SrMn2V2O8 (#148) | ML-r2SCAN+U shifted to the HSE06 gap | predicted absorption onset relative to the band gap 0.03 eV
Ca3In2Cl8 (C2/m) | ML-r2SCAN+rVV10 shifted to the HSE06 gap | predicted absorption onset relative to the band gap 0.07 eV